Estimates, from a fitted model

For each compound: ML-estimated melting point [K]; ML-estimated thermal conductivity k [W m⁻¹ K⁻¹]; ML-estimated highest Γ-point phonon frequency [cm⁻¹]
I2O7 460 5.6 910
Cu0.04Zr0.96Se0.9 2100 5.5 247
Nb2Al0.92Mg0.08C 2300 28.2 635
AsRhSe2F4 620 1.66 539
FeMoF6 910 2.55 613
Nd0.91Ho0.09 1200 8.7 128
RuFe2 1800 41.0 272
GdPt4 2200 19.5 215